Surrogate-model predictions

Calculations on Cmcm TiSi2(010) on Im-3m Nb(110) with estimated r2SCAN+rVV10 yield a work of separation of 4.55 J/m².
With estimated r2SCAN+rVV10, we obtain for LaH2(111) (Fm-3m) on top of ZrSi2(001) (Cmcm) a work of separation of 1.91 J/m².
With estimated r2SCAN+rVV10, we obtain for Co(100) (Fm-3m) on top of InSiTe3(0001) (P-31m) (remark: this method failed a lab check: work of separation) a work of separation of 1.43 J/m².
With estimated r2SCAN+rVV10, we obtain for Pbcn Mo2C(111) on P42/mnm TaO2(110) a work of separation of 2.38 J/m².
With estimated r2SCAN+rVV10, we obtain for SnF3(110) (Fm-3m) on top of InGaSb2(100) (P-4m2) [zincblende (110)] a work of separation of 0.47 J/m².
With estimated r2SCAN+rVV10, we obtain for Sr(001) on MoN-ended MoN(11−20) (δ-MoN structure) (remark: this method has passed no lab check, and failed one on pairs that react) a work of separation of 1.79 J/m².
Calculations on ScPd3(100) (Pm-3m) on top of InGaN2(100) (Pmc21) [wurtzite (11-20)] with estimated r2SCAN+rVV10 (remark: this method failed a lab check: work of separation) yield a work of separation of 3.58 J/m².
Calculations on HoS(100) (Fm-3m) on top of MgAu(100) (Pm-3m) with estimated r2SCAN+rVV10 yield a work of separation of 1.43 J/m².
With estimated r2SCAN+rVV10, we obtain for Pm-3m ScPt(111) on Pbcn W2C(010) a work of separation of 3.83 J/m².
Calculations on Sc2O2S(0001) (P63/mmc) on top of NaRhO2(0001) (R-3m) with estimated r2SCAN+rVV10 yield a work of separation of 0.7 J/m².
With estimated r2SCAN+rVV10, we obtain for YSi(010) (Cmcm) on top of CaGa4O7(20-1) (C2/c) (remark: this method failed a lab check: work of separation) a work of separation of 2.38 J/m².
Calculations on Immm Ti3B4(001) on P-31m Ta2N(0001) with estimated r2SCAN+rVV10 yield a work of separation of 4.16 J/m².